{"formula": "Si5V6Mo", "sg": "Cmmm, #65", "xc": "ML-r²SCAN", "imaginary part of the dielectric function at 633 nm": 22.2}